Surrogate-model predictions

formula & method & work of separation W$_{sep}$ [J/m²] \\
\hline
rhombohedral Ni$_{3}$C (11$\bar{2}$3) grown on hexagonal Co (0001) & estimated r²SCAN+rVV10 & 4.4 \\
β-Ta$_{2}$N (0001) grown on tetragonal CoPt (001) & estimated r²SCAN+rVV10 & 6.5 \\